Bi2Te3 monolayer/Bi(0001) interface by ML-r²SCAN+rVV10 with HSE06 band edges (remark: this method failed a lab check) -> n-type barrier height -0.73 eV
Mg2Co5Ni2Ir2Pd7 (space group P21) by ML-DFT-r2SCAN -> estimated energy band gap 0.00 eV